The following values are all machine-learning estimates of the named functional's results, rather than calculations or measurements. Some random noise has been added.

As for the Mg_Si substitutional defect at the boundary between SiGe(001) and a film of V<sub>5</sub>Si<sub>3</sub> (remark: an idealized interface), the segregation energy (energy change on moving the dopant from inside the semiconductor to its most stable interface site) with ML-predicted r²SCAN comes out at about -1.5 eV.
Note that the ML-predicted r²SCAN interface segregation energy for the Ga_Si substitutional defect at an interface site in the NbPtSi/Si(001) stack (remark: an idealized interface) is -0.76 eV.
In ML-predicted r²SCAN, the segregation energy (best interface site versus semiconductor bulk, negative values favour pile-up) associated with substitutional N at the interface of Si(111) with an overlayer of V<sub>4</sub>As<sub>3</sub> (remark: an idealized interface) is -2.0 eV.
With the ML-predicted r²SCAN functional, the bulk-to-interface transfer energy (dopant energy at the best interface site minus that in the semiconductor) for substitutional Se located at the Ge(110)/Li (bcc) boundary (remark: an idealized interface) works out to -2.9 eV.
Property: interface segregation energy (lowest-energy interface site minus semiconductor bulk site); system: one F atom in an interstitial position in the interfacial region of a-Ta<sub>0.9</sub>Nb<sub>0.1</sub>O<sub>2.5</sub>/Si(001) (remark: an idealized interface; a learned potential made the glass); ML-predicted r²SCAN value: -2.0 eV.
Modelling Ta at an interstitial site at the junction of NiGe and Si(111) (remark: an idealized interface) with ML-predicted r²SCAN, one finds that the dopant segregation energy (best interface site relative to the semiconductor interior, negative if the interface is preferred) is -2.7 eV.
System: the GdSi<sub>2</sub>/Si(001) interface with N on the Si sublattice (remark: an idealized interface); functional: ML-predicted r²SCAN; interfacial dopant segregation energy: -2.1 eV.
The ML-predicted r²SCAN value of the segregation energy (dopant energy at the best interface site minus that inside the semiconductor) for the Zn_i defect at the Mo/SiGe(110) interface (remark: an idealized interface) is -2.3 eV.
Density functional theory with ML-predicted r²SCAN puts the bulk-to-interface transfer energy (dopant energy at the best interface site minus that in the semiconductor) for the Cu/Si(111) interface with a single P atom replacing Si (remark: an idealized interface) at -0.8 eV.
Question: For the Fe interstitial sitting between the a-Tm<sub>0.7</sub>Al<sub>0.3</sub>O<sub>0.91</sub>N<sub>0.39</sub> film and the SiGe<sub>3</sub>(001) surface (remark: an idealized interface; a learned potential made the glass), what is the segregation energy (minimum dopant energy over interface sites minus its energy within the semiconductor) in ML-predicted r²SCAN? Answer: -2.0 eV.
The ML-predicted r²SCAN number for the interfacial segregation energy of an extra Co atom between lattice sites sitting between the LuSi film and the SiGe(001) surface (remark: an idealized interface) is -1.2 eV.
Modelling a single Mg atom replacing Si in the interfacial region of MoIr/SiGe(001) (remark: an idealized interface) with ML-predicted r²SCAN, one finds that the segregation energy per atom (most stable interface position minus a position inside the semiconductor) is -2.0 eV.
In the case of Ge occupying one Si site at the buried interface of Mo<sub>3</sub>Ge (A15)-covered Si(111) (remark: an idealized interface), the bulk-to-interface segregation energy from ML-predicted r²SCAN is 0.17 eV.
Note that the ML-predicted r²SCAN dopant segregation energy (positive if the dopant prefers the semiconductor interior to every interface site) for Hf<sub>2</sub>Cu (relaxed from COD 1524980) on SiGe(110) with Zn on a host lattice site at the interface (remark: an idealized interface) is -1.18 eV.
For an extra Sc atom between lattice sites in the interfacial region of Hf<sub>5</sub>Si<sub>3</sub> (Mn5Si3 type)/Ge(110) (remark: an idealized interface), the ML-predicted r²SCAN minimum segregation energy (interface minus semiconductor interior, at the most favourable site) is -2.6 eV.
If ML-predicted r²SCAN is used for WSi<sub>2</sub> on Si(001) with an interstitial C atom at the interface (remark: an idealized interface), the resulting interface segregation energy is about -2.5 eV.
Method: ML-predicted r²SCAN; property: best-site segregation energy; structure: an interstitial Co atom in the interfacial region of ZrPt<sub>3</sub> (relaxed from COD 1522858)/Si(111) (remark: an idealized interface); value: -2.4 eV.
